Surrogate-model predictions

## HfO2 (Pca21), Sn_Hf substitution paired with a Ta atom occupying a Hf site
surrogate HSE06 results
reaction energy gain for Sn_Hf(-2) + Ta_Hf(-5) → Sn_Hf–Ta_Hf(-7): -0.97 eV

## 4H-SiC (P63mc), Sn substituting for Si next to substitutional Zn on the Si sublattice
estimated HSE06 results
binding energy (Fermi level at the conduction band's bottom): -0.05 eV